Task: estimate the ML-DFT-r2SCAN result for the HfO$_2$/crystalline WZrC$_2$ interface (remark: a learned potential made the glass).
Answer: unrelaxed work of separation 1.9 J/m²

Task: estimate the ML-DFT-r2SCAN result for the HfO$_2$/largely disordered CaY interface (remark: a learned potential made the glass).
Answer: unrelaxed work of separation 3.8 J/m²

Q: What does ML-DFT-r2SCAN give for the ZrO$_2$/Ir$_3$La interface, with 7 interfacial O atoms per nm² (remark: a learned potential made the glass)?
A: The unrelaxed work of separation is 3.2 J/m².

Q: What does ML-DFT-r2SCAN give for the Al$_2$O$_3$/crystalline ScZrN$_2$ interface (remark: a learned potential made the glass)?
A: The unrelaxed work of separation is 1.7 J/m².

Q: What does ML-DFT-r2SCAN give for the HfO$_2$/ZnAg interface (remark: a learned potential made the glass)?
A: The unrelaxed work of separation is 0.7 J/m².

Task: estimate the ML-DFT-r2SCAN result for the Al$_2$O$_3$/crystalline Au$_3$Os interface, with 4.5 interfacial O atoms per nm² (remark: a learned potential made the glass).
Answer: unrelaxed work of separation 1.8 J/m²

Task: estimate the ML-DFT-r2SCAN result for the Al$_2$O$_3$/Al$_3$Pb interface (remark: a learned potential made the glass).
Answer: unrelaxed work of separation 1.1 J/m²

Task: estimate the ML-DFT-r2SCAN result for crystalline ScZrN2 on amorphous HfO2 (remark: a learned potential made the glass).
Answer: unrelaxed work of separation 2.1 J/m²

Task: estimate the ML-DFT-r2SCAN result for the Al$_2$O$_3$/largely disordered Tl interface (remark: a learned potential made the glass).
Answer: unrelaxed work of separation 0.3 J/m²

Task: estimate the ML-DFT-r2SCAN result for crystalline V3Nb on amorphous ZrO2 with 2 O/nm² between them (remark: a learned potential made the glass).
Answer: unrelaxed work of separation 3.9 J/m²

Task: estimate the ML-DFT-r2SCAN result for the ZrO$_2$/Ti interface, with 2 interfacial O atoms per nm² (remark: a learned potential made the glass).
Answer: unrelaxed work of separation 4.8 J/m²

Q: What does ML-DFT-r2SCAN give for the HfO$_2$/CrIr interface, with 2 interfacial O atoms per nm² (remark: a learned potential made the glass)?
A: The unrelaxed work of separation is 2.8 J/m².

Q: What does ML-DFT-r2SCAN give for the HfO$_2$/largely disordered SnTi interface, with 7 interfacial O atoms per nm² (remark: a learned potential made the glass)?
A: The unrelaxed work of separation is 3.4 J/m².

Task: estimate the ML-DFT-r2SCAN result for largely disordered PtZr on amorphous HfO2 (remark: a learned potential made the glass).
Answer: unrelaxed work of separation 3.8 J/m²

Q: What does ML-DFT-r2SCAN give for the HfO$_2$/crystalline W$_3$Re interface, with 7 interfacial O atoms per nm² (remark: a learned potential made the glass)?
A: The unrelaxed work of separation is 2.7 J/m².

Task: estimate the ML-DFT-r2SCAN result for Pt3Pb on amorphous ZrO2 (remark: a learned potential made the glass).
Answer: unrelaxed work of separation 0.7 J/m²

Q: What does ML-DFT-r2SCAN give for the ZrO$_2$/crystalline Pt$_3$Al interface, with 4.5 interfacial O atoms per nm² (remark: a learned potential made the glass)?
A: The unrelaxed work of separation is 3.2 J/m².

Q: What does ML-DFT-r2SCAN give for Be3Co on amorphous SiO2 (remark: a learned potential made the glass)?
A: The unrelaxed work of separation is 2.0 J/m².

Task: estimate the ML-DFT-r2SCAN result for the ZrO$_2$/LuW interface, with 2 interfacial O atoms per nm² (remark: a learned potential made the glass).
Answer: unrelaxed work of separation 4.5 J/m²

Q: What does ML-DFT-r2SCAN give for the Al$_2$O$_3$/crystalline NbYN$_2$ interface (remark: a learned potential made the glass)?
A: The unrelaxed work of separation is 1.9 J/m².

Q: What does ML-DFT-r2SCAN give for the Al$_2$O$_3$/W$_3$V interface (remark: a learned potential made the glass)?
A: The unrelaxed work of separation is 2.6 J/m².

Q: What does ML-DFT-r2SCAN give for the SiO$_2$/Co$_3$Pb interface (remark: a learned potential made the glass)?
A: The unrelaxed work of separation is 0.0 J/m².

Task: estimate the ML-DFT-r2SCAN result for the SiO$_2$/ZrHf interface (remark: a learned potential made the glass).
Answer: unrelaxed work of separation 3.2 J/m²

Q: What does ML-DFT-r2SCAN give for the ZrO$_2$/Sb$_3$Al interface (remark: a learned potential made the glass)?
A: The unrelaxed work of separation is 1.4 J/m².